* CdZn2Te3 [Cc]: ML-r²SCAN+rVV10 and r²SCAN electron-polaron binding energy Eb 5 meV
* Ba₃Sr₃Bi₂N₂ [P6₃/mmc]: ML-r²SCAN+rVV10 and r²SCAN electron-polaron binding energy Eb 28 meV
* Nd2Ga10Ag2S19 [Cmmm]: ML-r²SCAN electron-polaron binding energy Eb 38 meV
* LiScSe₂ [R3̄m]: ML-r²SCAN electron-polaron binding energy Eb 57 meV